{"compound": "monoclinic Ca3CoFeO6", "space_group": "#15", "method": "ML-r2SCAN+U", "shear modulus [GPa]": 70}
{"compound": "tetragonal Ni5SiTe2", "space_group": "#139", "method": "ML-r2SCAN+rVV10", "shear modulus [GPa]": 36}